Task: estimate the ML-r2SCAN+rVV10 with HSE06 band edges result for I4/mmm Ba3In2O6(001) on P63mc BeO(10-10).
Answer: band offset VBM(Ba$_{3}$In$_{2}$O$_{6}$) − VBM(BeO) 1.14 eV

Q: What does ML-r2SCAN+rVV10 with HSE06 band edges give for P4mm BaTiO3(110) on Cmc21 BaMgF4(010), fit 2?
A: The band offset VBM(BaTiO$_{3}$) − VBM(BaMgF$_{4}$) is 3.28 eV.

Q: What does ML-r2SCAN+rVV10 with HSE06 band edges give for P63/mmc MoSe2(0001) on P42/mnm TiO2(100)?
A: The band offset VBM(MoSe$_{2}$) − VBM(TiO$_{2}$) is 2.72 eV.

Task: estimate the ML-r2SCAN+rVV10 with HSE06 band edges result for F-43m CuCl(110) on Fm-3m Li2O(111), fit 2.
Answer: band offset VBM(CuCl) − VBM(Li$_{2}$O) 0.18 eV

Q: What does ML-r2SCAN+rVV10 with HSE06 band edges give for an InF$_{3}$ (01$\bar{1}$2)/Sb$_{2}$Se$_{3}$ (100) heterostructure?
A: The band offset VBM(InF$_{3}$) − VBM(Sb$_{2}$Se$_{3}$) is -4.85 eV.

Q: What does ML-r2SCAN+rVV10 with HSE06 band edges give for a MgB$_{4}$ (001)/Lu$_{2}$Ti$_{2}$O$_{7}$ (100) heterostructure?
A: The band offset VBM(MgB$_{4}$) − VBM(Lu$_{2}$Ti$_{2}$O$_{7}$) is 3.72 eV.

Task: estimate the ML-r2SCAN+rVV10 with HSE06 band edges result for a Li$_{2}$AgSb (110)/Sb$_{2}$Se$_{3}$ (101) heterostructure.
Answer: band offset VBM(Li$_{2}$AgSb) − VBM(Sb$_{2}$Se$_{3}$) 1.54 eV

Q: What does ML-r2SCAN+rVV10 with HSE06 band edges give for a BaSrTi$_{2}$O$_{6}$ (110) [perovskite (100)]/tetragonal GeO$_{2}$ (100) heterostructure?
A: The band offset VBM(BaSrTi$_{2}$O$_{6}$) − VBM(GeO$_{2}$) is 0.88 eV.

Task: estimate the ML-r2SCAN+rVV10 with HSE06 band edges result for a Ba$_{3}$W$_{2}$O$_{9}$ (01$\bar{1}$2)/ScNbO$_{4}$ (010) heterostructure.
Answer: band offset VBM(Ba$_{3}$W$_{2}$O$_{9}$) − VBM(ScNbO$_{4}$) 0.09 eV

Q: What does ML-r2SCAN+rVV10 with HSE06 band edges give for a Sb$_{2}$S$_{3}$ (101)/GeAsSe (001) heterostructure?
A: The band offset VBM(Sb$_{2}$S$_{3}$) − VBM(GeAsSe) is 0.00 eV.

Q: What does ML-r2SCAN+rVV10 with HSE06 band edges give for R-3c IrF3(10-14) on P-4m2 HgCdTe2(100) [zincblende (110)]?
A: The band offset VBM(IrF$_{3}$) − VBM(HgCdTe$_{2}$) is -0.44 eV.

Task: estimate the ML-r2SCAN+rVV10 with HSE06 band edges result for a TiO$_{2}$ (110) (P4$_{2}$/mnm)/NaBr (100) heterostructure.
Answer: band offset VBM(TiO$_{2}$) − VBM(NaBr) -0.93 eV

Task: estimate the ML-r2SCAN+rVV10 with HSE06 band edges result for a Cu$_{3}$PSe$_{4}$ (110)/LaSeF (10$\bar{1}$2) heterostructure.
Answer: band offset VBM(Cu$_{3}$PSe$_{4}$) − VBM(LaSeF) 0.67 eV

Task: estimate the ML-r2SCAN+rVV10 with HSE06 band edges result for a ZnSe (110)/AgScO$_{2}$ (0001) heterostructure.
Answer: band offset VBM(ZnSe) − VBM(AgScO$_{2}$) -0.01 eV

Q: What does ML-r2SCAN+rVV10 with HSE06 band edges give for an AlAs (110)/BaO$_{2}$ (001) heterostructure?
A: The band offset VBM(AlAs) − VBM(BaO$_{2}$) is 0.85 eV.

Task: estimate the ML-r2SCAN+rVV10 with HSE06 band edges result for C2/m Al2O3(100) on C2/c Nb2O5(111).
Answer: band offset VBM(Al$_{2}$O$_{3}$) − VBM(Nb$_{2}$O$_{5}$) 0.32 eV